crystal	space group	case	theory	remark	result
amorphous Si72Ga28 oxynitride with 40% N	-	-	an ML model of a learned potential	-	mass density 3.06 g cm⁻³
CuGaSi$_{2}$N$_{4}$	I$\bar{4}$	pair of Ga_Cu and Cu_Ga antisite defects, charge: 0	ML-DFT-r2SCAN	-	energy cost of swapping two nearby atoms 1.16 eV
2L-TaTe$_{2}$Cl$_{2}$	-	-	ML-r²SCAN+rVV10	this method failed a lab check	separation work 0.250 J m-2
2L-TaOsTe$_{4}$	-	-	ML-r²SCAN+rVV10	this method failed a lab check	separation work 0.364 J m-2